Learned estimates of DFT results for known or invented materials:

We ran ML-r2SCAN on TiCu2Al on CdSe(10-10) and found that its interface energy is 0.51 J/m2.
We ran ML-r2SCAN on the BP(110)–Pd$_5$B$_2$ interface and found that its interface energy is 1.47 J/m2.
When the AlGaAs$_2$(110)–Ru$_2$B$_3$ interface is calculated with ML-r2SCAN, the interface energy is 1.22 J/m2.
We ran ML-r2SCAN on the Si(111)–CoAl interface, with interfacial O and found that its interface energy is -0.49 J/m2.